Machine-learning estimates, not calculations

| Formula | Space group | System | Method | Remark | Result |
|---|---|---|---|---|---|
| θ-Al2O3 | - | Fe interstitial and S occupying one O site side by side | estimated HSE06 | shallow levels aren't counted | +3/+2 ionization level above the VBM 0.78 eV |
| rhombohedral LaAlO3 | - | complex of Mn replacing a La atom and interstitial F | ML-HSE06 | shallow levels aren't counted | transition level above valence band (-2/-3) 4.91 eV |
| bixbyite In2O3 | Ia-3 | complex of germanium at an indium site and sulfur in place of one oxygen atom | ML-HSE06 | shallow levels aren't counted | +7/+5 level relative to the VBM 0.41 eV |
| tetragonal SrTiO3 | - | nearest-neighbour configuration of B on the Sr sublattice and Hf occupying one Sr site | surrogate HSE06 | shallow levels aren't counted | ε(+1/0) referenced to the valence band edge 3.25 eV |
| alpha-quartz SiO2 | P3221 | interstitial K next to interstitial Li | ML-predicted HSE06 | shallow levels aren't counted | +2/0 thermodynamic level (from VBM) 5.03 eV |
| monoclinic HfO2 | - | nearest-neighbor pair of the O vacancy and Fe substituting for Hf | ML-estimated HSE06 | shallow levels aren't counted | ε(+2/+1) referenced to the valence band edge 0.64 eV |
| fluorite CaF2 | - | Cu_Ca-Sc_Ca complex | ML-HSE06 | shallow levels aren't counted | position of the +2/+1 level above the VBM 1.25 eV |
| wurtzite GaN | - | complex of a vacant gallium site and a carbon atom at an interstitial site | surrogate HSE06 | shallow levels aren't counted | 0/-1 charge-state transition energy above the VBM 1.81 eV |
| 2H-WS2 | P63/mmc | Be substituting for W paired with a V_W vacancy | ML-predicted HSE06 | shallow levels aren't counted | thermodynamic charge transition level (-2/-3) from the valence band 1.24 eV |
| monoclinic Ga2O3 | - | substitutional La on the Ga site next to the S-on-O substitution | ML-predicted HSE06 | shallow levels aren't counted | (+2/0) level measured from the valence band maximum 1.8 eV |
| 4H-SiC | - | one Ti atom in place of a host Si atom with Bi on the C sublattice as its nearest neighbour | surrogate HSE06 | shallow levels aren't counted | position of the +2/+1 level above the VBM 0.32 eV |
| tetragonal SnO | - | complex of an I atom occupying an O site and In on the Sn site | surrogate HSE06 | shallow levels aren't counted | thermodynamic +1/0 level above the valence band 0.07 eV |
| zinc-blende AlAs | F-43m | K_Al-O_As complex | ML-predicted HSE06 | shallow levels aren't counted | location of ε(-1/-2) above the valence band edge 2.07 eV |
| zircon-type ZrSiO4 | - | S on O's site next to a vacancy of Si | estimated HSE06 | shallow levels aren't counted | transition level above valence band (-1/-2) 3.64 eV |
| wurtzite AlN | P63mc | substitutional lanthanum on the aluminum sublattice beside iron on the aluminum site | ML-estimated HSE06 | shallow levels aren't counted | thermodynamic charge transition level (+1/0) from the valence band 0.79 eV |
| HfZrO4 | Pc | Sc on Hf's site next to W on Hf's site, an ordered alloy | ML-HSE06 | shallow levels aren't counted | +1/0 level, VBM-referenced 3.25 eV |
| diamond cubic Si | - | Bi on Si's site next to interstitial Cu | ML-estimated HSE06 | shallow levels aren't counted | +2/+1 charge-state transition energy above the VBM 0.62 eV |